Estimates, from a fitted model

Furthermore, Bi₂Ca₃S₆ exhibits an ML-estimated electron work function of 4.29 eV.

Furthermore, ErCuBaO₃ exhibits an ML-estimated bandgap of 3.35 eV.

Furthermore, Bi₆Ga₂Y₅ exhibits an ML-estimated thermal conductivity of 0.89 W/(m K).

Furthermore, ScNa₅F₈ exhibits an ML-estimated Debye temperature of 476 kelvin.